Machine-learning estimates for possibly hypothetical materials.

Q: What does ML-r²SCAN give for a dilute V dopant in fcc Cu?
A: The solution energy relative to the elemental solute is 0.81 eV.

Task: estimate the ML-r²SCAN result for a dilute Si dopant in tetragonal In (space group I4/mmm).
Answer: solution energy relative to the elemental solute 1.24 eV

Q: What does ML-r²SCAN give for a dilute Co dopant in tetragonal Sn (space group I41/amd)?
A: The solution energy relative to the elemental solute is 1.30 eV.

Q: What does ML-r2SCAN+rVV10 give for a dilute Au dopant in hexagonal Mg (space group P63/mmc)?
A: The solution energy relative to the elemental solute is -0.93 eV.

Q: What does ML-r²SCAN give for a dilute Nb dopant in cubic Mo (space group Im-3m)?
A: The solution energy relative to the elemental solute is -0.48 eV.

Q: What does ML-r²SCAN give for a dilute As solute in Cr (space group Im-3m)?
A: The solution energy relative to the elemental solute is 0.46 eV.

Task: estimate the ML-r2SCAN+rVV10 result for a dilute B solute on C's site in C (space group P63/mmc).
Answer: solution energy relative to the elemental solute 1.04 eV

Q: What does ML-r²SCAN give for a dilute Sb solute in Pd (space group Fm-3m)?
A: The solution energy relative to the elemental solute is -1.73 eV.

Q: What does ML-r²SCAN give for a dilute Ge solute in Ti (space group P63/mmc)?
A: The solution energy relative to the elemental solute is -1.35 eV.

Q: What does ML-r²SCAN give for a dilute W dopant in tetragonal Sc (space group I4/mmm)?
A: The solution energy relative to the elemental solute is 1.21 eV.

Task: estimate the ML-r²SCAN result for a dilute Cu dopant in body-centered cubic Pt.
Answer: solution energy relative to the elemental solute -0.42 eV

Task: estimate the ML-r²SCAN result for a dilute Mn solute in Ir (space group Fm-3m).
Answer: solution energy relative to the elemental solute -0.92 eV

Task: estimate the ML-r²SCAN result for a dilute Bi dopant in hexagonal Rh (space group P63/mmc).
Answer: solution energy relative to the elemental solute 1.07 eV

Q: What does ML-r2SCAN+rVV10 give for a dilute Cu solute in Bi (space group R-3m)?
A: The solution energy relative to the elemental solute is 1.65 eV.